Approximate values from a learned model (not calculations)

With ML-DFT-r2SCAN, we obtain for CrF₈K₅ (P2₁/c, #14) a cohesive energy of 4.13 eV/atom.
Calculations on HfSe₄Sn (Cmce, #64) with ML-r2SCAN+rVV10 shifted to the HSE06 gap yield an onset of direct absorption at 10 per μm of 2.05 eV.